ML estimates (not calculations)

| Compound | Symmetry | Case | Theory | Result |
|---|---|---|---|---|
| Mg$_2$BN | P6$_3$/mmc, hexagonal | neutral boron vacancy (VB), B-rich conditions | ML-DFT (r2SCAN) | E$_{form}$ 1.64 eV |
| Ni2In3 on InGaAs2(110) | - | - | ML-DFT (r2SCAN) | energy per unit interface area 0.84 J/m^2 |